Estimates for ideal, clean interfaces

* Pmmn Cu3Al(001) on Fm-3m NiSi2(111): surrogate r2SCAN+rVV10 work of separation W_sep 2.48 J/m²
* tetragonal MoO2(001)/Cs2TeBr6(100) interface: surrogate r2SCAN+rVV10 (remark: this method failed a lab check: work of separation) work of separation W_sep 0.4 J/m²
* Mg4Nb2O9(0001)/KF(100) interface: surrogate r2SCAN+rVV10 work of separation W_sep 0.8 J/m²
* tetragonal MoO2(101)/BaMg2Bi2(0001) interface: surrogate r2SCAN+rVV10 (remark: this method failed a lab check: work of separation) work of separation W_sep 1.34 J/m²